Estimates from a network trained on simulations for real and hypothetical materials:

- BaCaMgAsP (Cmc2_1), T/K = 300: ML-r²SCAN+rVV10 heat-capacity-weighted mean anharmonic linewidth relative to frequency (%) 1.52
- CaCo3O5 (Cmcm), at 300 K: ML-r²SCAN+U heat-capacity-weighted mean anharmonic linewidth relative to frequency (%) 1.30
- In3RhS6 (Fdd2), T/K = 300: ML-r²SCAN heat-capacity-weighted mean anharmonic linewidth relative to frequency (%) 2.14
- BaSrTiF6 (C2/m), T/K = 300: ML-r²SCAN+U heat-capacity-weighted mean anharmonic linewidth relative to frequency (%) 5.98